VTe2/ML GaSe contact by ML-r2SCAN+rVV10 with HSE06 band edges (remark: this method failed a lab check) → electron barrier 1.42 eV
ZrC(100)/ML WSe2 contact by ML-r2SCAN+rVV10 with HSE06 band edges (remark: this method failed a lab check) → electron barrier 0.49 eV
monolayer BiOBr on In(001) by ML-r2SCAN+rVV10 with HSE06 band edges (remark: this method failed a lab check) → electron barrier -0.38 eV
RuO2(110)/ML MoSe2 contact by ML-r2SCAN+rVV10 with HSE06 band edges (remark: this method failed a lab check) → electron barrier 1.40 eV
monolayer GaS on Ca2N by ML-r2SCAN+rVV10 with HSE06 band edges (remark: this method failed a lab check) → electron barrier 0.34 eV
ZrC(100)/ML SnS contact by ML-r2SCAN+rVV10 with HSE06 band edges (remark: this method failed a lab check) → electron barrier 1.19 eV
Ag(111)/ML MoTe2 contact by ML-r2SCAN+rVV10 with HSE06 band edges (remark: this method failed a lab check) → electron barrier 0.42 eV
TiN(110)/ML BiOCl contact by ML-r2SCAN+rVV10 with HSE06 band edges (remark: this method failed a lab check) → electron barrier -0.41 eV